Estimated by a model fitted to DFT

Crystal; Symmetry; Case; Theory; Remark; Transition level above valence band (-1/-3) [eV]
ordered Hf0.5Zr0.5O2; Pc; La–Ca defect pair (LaHf–CaHf), ordered alloy structure; ML-HSE06; shallow levels aren't counted; 1.46